Surrogate-model predictions

orthorhombic hafnia (HfO2) (space group Pca2_1), zirconium–tin defect pair (Zr(Hf)–Sn(Hf)) | ML-HSE | binding energy (positive = bound) for neutral pair from neutral constituents 0 eV
HfZrO4 (space group Pc), S on O's site next to interstitial O, an ordered alloy | estimated HSE | binding energy (positive = bound) for neutral pair from neutral constituents 1.75 eV
alpha-aluminum oxide (space group R-3c), lithium–boron defect pair (Li(i)–B(Al)) | estimated HSE | binding energy (positive = bound) for Fermi level in the middle of the gap 0.58 eV
4H-SiC (space group P63mc), Ag on Si's site next to interstitial Mn | ML-HSE | binding energy (positive = bound) for neutral pair from neutral constituents 3.89 eV